Estimates, from a fitted model

ML-estimated fundamental gap [electron volts]:
BaCdSe2 = 2.29
RbMgInTe3 = 1.92
INO2 = 2.57
LaYFe2O6 = 2.05
RbI0.1F0.9 = 7.67
MnC1.8In0.2S2N2 (C2/m) = 3.82
Ga0.2AgB0.8Te2 = 1.80
KAg2TeS5.52Se0.48 = 2.00
Te0.2InAgS1.8 = 1.75
Hg0.99Cd0.01ZnTe2 = 0.68
Y3Se2NO = 2.49
Ca0.1Sn0.9Se = 0.81
RbAgSnSe3 = 1.59
Cs2NaTi0.9Al0.1F6 = 3.05
Hg0.26Ba0.74S = 2.62
YMoN3 = 1.75